Estimates for ideal, clean interfaces

1. Im-3m Cr(110) on P42/mnm GeO2(110): ML-r2SCAN+rVV10 (remark: this method failed a lab check: work of separation) work of separation W_sep 2.5 J/m²